Values estimated by a neural network for materials that may not exist

With ML-r²SCAN, we obtain for CaRhGa5 in P4/mmm a volume-specific absorption cross-section σ_abs/V of a small sphere in H₂O (400–700 nm) of 14.4 μm²/μm³.
With ML-r²SCAN, we obtain for Sc5Pt9Fe7 in No. 174 an average interband ε₂ between 800 and 2500 nm of 46.0.
With ML-r²SCAN, we obtain for Mn2FeRh4Sb in No. 123 an energy of the lowest non-ferromagnetic order relative to the ferromagnetic state of 73 meV per magnetic atom.
With ML-r2SCAN+U, we obtain for MgV3ZnNiB2O9 in P-1 a vibrational free energy at 600 K of -7 meV per atom.
Calculations on Li4TiS4 in No. 12 with ML-r2SCAN shifted to the HSE06 gap yield a long-wavelength refractive-index anisotropy of 0.095.
Calculations on Cd3Zn2TeSe4 in No. 5 with ML-r²SCAN yield a bulk modulus (K) of 53 GPa.
Calculations on a F interstitial in MgF2 in No. 136 with ML-r2SCAN with HSE06 band edges (remark: further charges may be stable) yield a donor ionization energy (+1/0) of 8.54 eV.
With ML-r²SCAN, we obtain for Y8Mg3Al3As9Pd in No. 194 a ρλ along the worst axis of 182 ×10⁻¹⁶ Ω m².